Surrogate-model predictions

We ran ML-predicted HSE06 on C on Hf's site next to W on Hf's site in monoclinic HfO2 and found that its charge-neutral pair binding energy is 0.55 eV.